## (100)-oriented YGaO<sub>3</sub> surface in Pnma
an ML model of the study of adsorption in HSE06+D4 (starting from r2SCAN's structures) results
ΔE<sub>ads</sub>(OH) at the HSE06-D4 level: 1.0 eV

## (0001)-oriented Sr<sub>5</sub>In<sub>2</sub>Sn<sub>3</sub>Pd<sub>4</sub> surface in P6<sub>3</sub>/mmc
ML-RPBE results
adsorption energy of COOH calculated with the RPBE functional: -1.2 eV

## (210)-oriented Mg<sub>2</sub>Sn<sub>3</sub>Se<sub>5</sub>S<sub>3</sub> surface in P2<sub>1</sub>3
an ML model of the study of adsorption in HSE06 (starting from r2SCAN+rVV10's structures) results
hybrid-DFT (HSE06) adsorption energy for *C: 3.9 eV

## (0001)-oriented La<sub>3</sub>Pt<sub>2</sub> surface in R-3m
an ML model of the study of adsorption in HSE06 (starting from r2SCAN's structures) results
hybrid-DFT (HSE06) adsorption energy for *S: -2.9 eV

## (107)-oriented Y<sub>15</sub>TiFePd<sub>3</sub>S<sub>32</sub> surface in I4/mmm
ML-RPBE results
adsorption energy of OH calculated with the RPBE functional: -0.2 eV

## (110)-oriented LaFeP<sub>2</sub> surface in Pmc2<sub>1</sub>
ML-r2SCAN results
hydrogen adsorption energy calculated with the r²SCAN functional: -0.5 eV

## (001)-oriented Ru<sub>4</sub>SiAs surface in Pnma
ML-r2SCAN results
sulfur adsorption energy calculated with the r²SCAN functional: -2.0 eV

## (001)-oriented TiRu<sub>3</sub>O<sub>6</sub> surface in P1
an ML model of the study of adsorption in HSE06 (starting from r2SCAN's structures) results
energy of adsorption of CO from the Heyd–Scuseria–Ernzerhof (HSE06) functional: -1.8 eV

## (010)-oriented Hf<sub>2</sub>AgC surface in Cmcm
an ML model of the study of adsorption in HSE06 (starting from r2SCAN's structures) results
hybrid-DFT (HSE06) adsorption energy for *S: -2.7 eV

## Zr5Pb3Se in P63/mcm, (11-22) surface
ML-RPBE results
E<sub>ads</sub>(H) from RPBE: -1.0 eV

## (110)-oriented Ni<sub>8</sub>Rh<sub>6</sub>Zn surface in P-1
ML-r2SCAN results
hydrogen adsorption energy calculated with the r²SCAN functional: -0.6 eV

## (11-2)-oriented Cu<sub>7</sub>Sb<sub>3</sub> surface in C2/m
ML-BEEF-vdW, on RPBE's structures results
E<sub>ads</sub>(S) from BEEF-vdW: -0.7 eV

## (201)-oriented Y<sub>4</sub>N<sub>5</sub> surface in Pbam
ML-RPBE results
E<sub>ads</sub>(O) from RPBE: -0.8 eV

## orthorhombic CsTa3N5 in No. 63, (0 1 0)-oriented surface
ML-r2SCAN results
fluorine adsorption energy calculated with the r²SCAN functional: -2.0 eV

## (110)-oriented Hg2CuTi-type Mn<sub>2</sub>NiSb surface
ML-RPBE results
E<sub>ads</sub>(H) from RPBE: -0.5 eV

## (10-12)-oriented CsZr<sub>2</sub>Ta<sub>3</sub>W<sub>2</sub>O<sub>18</sub> surface in P6<sub>3</sub>/mmc
ML-RPBE results
E<sub>ads</sub>(C) from RPBE: 4.0 eV

## (100)-oriented SrO surface in Fm-3m
ML-RPBE results
E<sub>ads</sub>(H) from RPBE: 1.1 eV

## (101)-oriented As<sub>4</sub>Pd<sub>9</sub>Rh<sub>3</sub> surface in Pmmn
an ML model of the study of adsorption in HSE06 (starting from r2SCAN+rVV10's structures) results
hybrid-DFT (HSE06) adsorption energy for *S: -1.5 eV

## Ti in Fm-3m, (111) surface
ML-RPBE results
E<sub>ads</sub>(S) from RPBE: -3.5 eV

## (0001)-oriented Nd<sub>6</sub>Zn<sub>4</sub>In<sub>4</sub>Au surface in R-3m
ML-r2SCAN results
r²SCAN adsorption energy of H<sub>2</sub>O: -0.9 eV

## (11-1)-oriented C<sub>8</sub>H<sub>8</sub>O<sub>6</sub>Zn surface in C2/c
an ML model of the study of adsorption in HSE06 (starting from r2SCAN+rVV10's structures) results
energy of adsorption of CO from the Heyd–Scuseria–Ernzerhof (HSE06) functional: -0.1 eV

## Y2HfAs3 in P-3m1, (0001) surface
ML-RPBE results
E<sub>ads</sub>(S) from RPBE: -2.4 eV

## (331)-oriented V<sub>7</sub>Fe<sub>9</sub>Sb<sub>8</sub> surface in F-43m
an ML model of the study of adsorption in HSE06 (starting from r2SCAN's structures) results
energy of adsorption of OH from the Heyd–Scuseria–Ernzerhof (HSE06) functional: -1.5 eV

## ScMn7Fe5 in Cm, (100) surface
an ML model of the study of adsorption in HSE06+D4 (starting from r2SCAN's structures) results
ΔE<sub>ads</sub>(CO) at the HSE06-D4 level: -2.4 eV

## Ta24Co2Ni21B19 in P-62m, (11-21) surface
ML-r2SCAN results
r²SCAN adsorption energy of H<sub>2</sub>O: -1.1 eV

## (110)-oriented CoNiIn<sub>2</sub> surface in P4/mmm
ML-r2SCAN results
hydrogen adsorption energy calculated with the r²SCAN functional: -0.4 eV

## (10-1)-oriented Sr<sub>8</sub>Ni<sub>4</sub>O<sub>15</sub> surface in C2/m
ML-r2SCAN results
r²SCAN adsorption energy of CH<sub>3</sub>: -0.4 eV

## (211)-oriented Pr<sub>2</sub>In<sub>3</sub>Ga<sub>6</sub>Ge<sub>11</sub>Mo surface in Pn-3m
an ML model of the study of adsorption in HSE06+D4 (starting from r2SCAN's structures) results
ΔE<sub>ads</sub> of O (HSE06-D4): -0.7 eV

## (0001)-oriented InAg<sub>4</sub>Pt<sub>7</sub> surface in P-3m1
ML-RPBE results
E<sub>ads</sub>(O) from RPBE: 2.0 eV

## V5Pd in Cmmm, (001) surface
ML-RPBE results
E<sub>ads</sub>(H) from RPBE: -0.8 eV

## (010)-oriented Ni<sub>6</sub>O<sub>7</sub> surface in P-1
ML-RPBE results
E<sub>ads</sub>(O) from RPBE: 2.7 eV

## Li2Ta3C5 in C2/m, (110) surface
an ML model of the study of adsorption in HSE06 (starting from r2SCAN's structures) results
energy of adsorption of OH from the Heyd–Scuseria–Ernzerhof (HSE06) functional: -1.0 eV